Estimates, from a fitted model

Each compound, then its ML-estimated formation enthalpy [eV/atom]
GaH₃: 0.17
Cs2Ge3: -0.27
WCuS₄: -0.46
GdNO4 (I41/amd): -1.81
Ni₃Cr₄K₄Se₃O₂₆: -1.49
Li2NaSbCl6: -1.59
monoclinic RbCNTe (P2₁/m): -0.25
FeZrCeGe₃B₃: -0.68